Compound, Symmetry, System, Method, Remark, Result
Zr₂Cu on top of GaAs(001), -, -, ML-r2SCAN, -, interface energy per unit area -0.88 J/m²
amorphous Al69Mg14La11Si6 oxide, -, -, ML-r2SCAN, a learned potential made the glass, estimated Eg including tail states 4.08 eV
Ni₂Mg₉O₁₁, "P6₃mc, no. 186", lithium interstitial, ML-HSE06, further charges may be stable, (+1/0) CTL above the VBM 4.38 eV
AuPtBiZnSc, "P-6m2, no. 187", "neutral gold vacancy, Au-rich conditions", ML-r2SCAN+rVV10, -, energy of formation 0.84 eV
"largely disordered PtLa on top of a-Al₂O₃, interfacial oxygen 2 nm⁻²", -, -, ML-r2SCAN, a learned potential made the glass; this method failed a lab check, effective work function 3.22 eV
NiSr₂O₄, "Pnma, no. 62", -, ML-r2SCANh, -, low-frequency dielectric constant 12.5
melt-quenched amorphous Si₀.₄₈Al₀.₄Na₀.₁₂O₁.₆₂, -, -, ML-r2SCAN+rVV10, a learned potential made the glass, Young's modulus (Y) 78 GPa
Al2SnAs2, P3m1, (20-21) surface, ML-r2SCAN+rVV10, -, electron work function 4.60 eV
InMoScO₆, "P2₁/m, no. 11", -, ML-r2SCAN, -, optical permittivity ε_opt 5.42
Au2(SeO3)2(SeO4), Cmc21, C on Se's site, "an ML model of the study of a defect (r2SCAN+rVV10, against HSE06's band edges)", further charges may be stable, mid-gap defect formation energy in the most favourable chemical-potential limit 2.25 eV
NiCo₂O₄ (nickel cobaltite), "Fd-3m, no. 227", -, ML-r2SCAN+U, -, low-frequency dielectric constant 9.8
melt-quenched amorphous Al₆Sb₁₀Se₈₄, -, -, ML-r2SCAN, a learned potential made the glass, εs 11.9